Learned estimates of DFT results for materials that may not exist:

Formula & Theory & Remark & Electron barrier [eV] \\
\hline
rhodium ditelluride contact to Ga$_{2}$AsSb(110) & ML-r2SCAN with HSE06 band edges & this method failed a lab check & 0.3 \\